Estimates, from a fitted model

compound | ML-estimated bandgap [eV]
Cd0.926Al0.066Te0.252Se0.756 | 1.65
EuB₇GdO₁₈ | 3.02
Zn₅In₄Se₄O₇ | 2.06
CsFeYb₀.₉₆Tm₀.₀₄As₂HO₉ [P2₁/c, monoclinic] | 2.74
NaGa(PS₃)₂ | 3.04
Al₀.₇In₀.₃N | 3.69
Sr3Ag2Ge2Se8 | 1.93
CsSnCl2.6Br0.4 | 2.57
ZnSiSb₂ [I4̄2d, tetragonal] | 1.17
AgInSiSe₄ | 2.17
GaCuP₂Na₄ | 1.43
CrV₃O₉ | 2.05
Sr₃Zr₃Ag₃BrO₁₀ | 3.37
Mg(LaS2)2 | 2.87
La5S7 | 2.35
Cs₃Nb₂S₁₁F [Cc, monoclinic] | 2.01